Q: What does ML-r2SCAN give for tetragonal Ca2Ga2Co3Ir5 (I4/mmm)?
A: The absorption of a small sphere in water (400 to 700 nm) is 14 μm²/μm³.

Q: What does ML-r2SCAN give for La8Au2Zn (C2/m)?
A: The absorption of a small sphere in water (400 to 700 nm) is 18 μm²/μm³.